ML-r2SCAN+rVV10 with HSE06 band edges gives P-3m1 PtSe2(0001) on R-3m CaGa2As2(11-20) (remark: this method failed a lab check) an n-type Schottky barrier of 0.9 eV.